According to ML-DFT-r2SCAN, orthorhombic Sr-Ca-Ni compound Sr2Ca5Ni2 (space group #64) has a shear modulus G of 9.8 GPa.

According to ML-DFT-r2SCAN, orthorhombic ZnInAsSe (space group #29) has a shear modulus G of 28.1 GPa.

According to ML-DFT-r2SCAN, orthorhombic Mg10Sc6Ni4Pd2Au (space group #71) has a shear modulus G of 31.1 GPa.

According to ML-r2SCAN+rVV10, monoclinic C2H8CaO6P2 (space group #15) has a shear modulus G of 16.6 GPa.

According to ML-DFT-r2SCAN, cubic Nb-Al compound NbAl (space group #225) has a shear modulus G of 41.7 GPa.

At the ML-DFT-r2SCAN level, hexagonal aluminum rhenium boride (AlReB) (space group #189) shows a shear modulus G of 140 GPa.

At the ML-r2SCAN+rVV10 level, cubic TiAs4S8 (space group #216) shows a shear modulus G of 12.2 GPa.

According to ML-r2SCAN+rVV10, monoclinic Gd3Mn6Te3As6Se4 (space group #14) has a shear modulus G of 35.5 GPa.

At the ML-DFT-r2SCAN level, rhombohedral Mg-Pt-Ga compound Mg3Pt4Ga (space group #166) shows a shear modulus G of 42.9 GPa.

At the ML-DFT-r2SCAN level, triclinic Co-Ni-Pd-Pt compound Co6Ni34Pd3Pt2 (space group #1) shows a shear modulus G of 92 GPa.

According to ML-r2SCAN+rVV10, (H3O)4BiGaF12 (space group P-1) has a shear modulus G of 12.4 GPa.

According to ML-DFT-r2SCAN, tetragonal Ir-Cu-Ag compound IrCuAg6 (space group #139) has a shear modulus G of 38.1 GPa.

According to ML-DFT-r2SCAN, monoclinic Ho(CH3SN)2(HCS2)3 (space group #5) has a shear modulus G of 7.0 GPa.

At the ML-r2SCAN+rVV10 level, tetragonal tantalum niobium nitride (Ta2NbN4) (space group #139) shows a shear modulus G of 195 GPa.

At the ML-r2SCAN+D4 level, rhombohedral Tb2SBr2 (space group #166) shows a shear modulus G of 14.7 GPa.

According to ML-DFT-PBEsol, TaIrB (space group Pnma) has a shear modulus G of 148 GPa.